Estimates for ideal, clean interfaces

Compound & Functional & Remark & Work of separation [J/m²] \\
\hline
cubic TmMg (100)/cubic Cs$_2$PbCl$_6$ (100) interface & ML-estimated r2SCAN+rVV10 & this method failed a lab check: work of separation & 1.61 \\
cubic HoRh (100)/orthorhombic PtSi (101) interface & ML-estimated r2SCAN+rVV10 & - & 3.9 \\
tetragonal TaNi$_2$ (110)/cubic TiIr$_3$ (100) interface & ML-estimated r2SCAN+rVV10 & - & 5.59 \\
orthorhombic Mo$_2$C (010)/rhombohedral CdCN$_2$ (01$\bar{1}$2) interface & ML-estimated r2SCAN+rVV10 & this method failed a lab check: work of separation & 1.98 \\
Li (110) bonded to BeAl$_2$O$_4$ (101) & ML-estimated r2SCAN+rVV10 & this method failed a lab check: a work of adhesion's change between two substrates & 1.67 \\
trigonal IrGe$_4$ (0001)/orthorhombic NbB (010) interface & ML-estimated r2SCAN+rVV10 & - & 4.06 \\
P4/mbm Hf3Si2(100) on P63/mmc Tm(0001) & ML-estimated r2SCAN+rVV10 & - & 3.04 \\
cubic Pd (111)/cubic PbSe (110) interface & ML-estimated r2SCAN+rVV10 & this method failed a lab check: work of separation & 1.85 \\
hexagonal Tm (10$\bar{1}$0)/orthorhombic SrZnO$_2$ (001) interface & ML-estimated r2SCAN+rVV10 & this method failed a lab check: work of separation & 3.31 \\
Pm-3n V3Si(110) on Fd-3m ScNi2(100) & ML-estimated r2SCAN+rVV10 & - & 4.59 \\
orthorhombic ScGe (111)/cubic Pb (110) interface & ML-estimated r2SCAN+rVV10 & - & 1.12 \\
Pm-3n Cr3Si(110) on P4mm PbTiO3(100) & ML-estimated r2SCAN+rVV10 & this method failed a lab check: work of separation & 2.81 \\
hexagonal NbGe$_2$ (0001)/tetragonal TiAl$_3$ (101) interface & ML-estimated r2SCAN+rVV10 & - & 3.28 \\
Fm-3m Pt(111) on R-3m Al4C3(0001) & ML-estimated r2SCAN+rVV10 & this method failed a lab check: work of separation & 2.37 \\
hexagonal ZrTe (10$\bar{1}$1)/monoclinic AsS$_2$ (100) interface & ML-estimated r2SCAN+rVV10 & this method failed a lab check: work of separation & 2.34 \\
tetragonal CaCrO$_4$ (100)/orthorhombic CaPtO$_3$ (010) interface & ML-estimated r2SCAN+rVV10 & - & 1.16 \\
cubic MgO (100)/tetragonal TlInSe$_2$ (211) interface & ML-estimated r2SCAN+rVV10 & - & 0.5 \\
cubic LaPd$_3$ (100)/orthorhombic SrNbO$_3$ (101) interface & ML-estimated r2SCAN+rVV10 & - & 2.78 \\
cubic ZnGa$_2$O$_4$ (100)/tetragonal Ba$_2$PbO$_4$ (001) interface & ML-estimated r2SCAN+rVV10 & - & 1.59 \\
cubic PdSb$_2$ (111)/hexagonal Be (0001) interface & ML-estimated r2SCAN+rVV10 & - & 2.36 \\
C2/m NbTe2(20-1) on I41md NbAs(001) & ML-estimated r2SCAN+rVV10 & - & 2.12 \\
orthorhombic NiSb$_2$ (010)/W (100) [Pm$\bar{3}$n] interface & ML-estimated r2SCAN+rVV10 & - & 3.15 \\
cubic LaCd (110)/cubic GaAs (110) interface & ML-estimated r2SCAN+rVV10 & this method failed a lab check: work of separation & 1.9 \\
cubic TiRu (100)/rhombohedral CuCrO$_2$ (01$\bar{1}$2) interface & ML-estimated r2SCAN+rVV10 & this method failed a lab check: work of separation & 3.18 \\
Os (0001) bonded to V$_2$C (110) & ML-estimated r2SCAN+rVV10 & this method has passed no lab check, and failed one on pairs that react & 5.27 \\
cubic Na (100)/rhombohedral NaN$_3$ (01$\bar{1}$2) interface & ML-estimated r2SCAN+rVV10 & this method failed a lab check: work of separation & 0.36 \\
cubic Li (100)/cubic Cu (111) interface & ML-estimated r2SCAN+rVV10 & - & 1.95 \\
tetragonal Pa (110)/cubic ThRh$_3$ (100) interface & ML-estimated r2SCAN+rVV10 & - & 6.42 \\
cubic YZn (110)/trigonal Ti$_6$O (0001) interface & ML-estimated r2SCAN+rVV10 & - & 3.11 \\
cubic Na (100)/cubic LiF (100) interface & ML-estimated r2SCAN+rVV10 & this method failed a lab check: work of separation & 0.24 \\
Fm-3m Au(111) on P212121 Ag2SiO3(011) & ML-estimated r2SCAN+rVV10 & this method failed a lab check: work of separation & 1.44 \\
Tl (0001) bonded to Y$_2$Si$_2$O$_7$ (110) & ML-estimated r2SCAN+rVV10 & this method failed a lab check: a work of adhesion's change between two substrates & 0.5 \\